# Values estimated by a neural network for materials that may not exist (not first-principles results)

Pd3W/HfO2; ML-r2SCAN (remark: a learned potential made the glass); unrelaxed work of adhesion 1.25 J/m^2
IrMo/ZrO2; ML-r2SCAN (remark: a learned potential made the glass); unrelaxed work of adhesion 2.97 J/m^2